Values estimated by a neural network for real and hypothetical materials.

ML-r²SCAN+rVV10 run on a-In–Zn–Sn–O (19.3 at.% In, 16.4 at.% Zn, 6.3 at.% Sn and 58 at.% O) (remark: a learned potential made the glass) finished: modulus of elasticity in tension = 107 GPa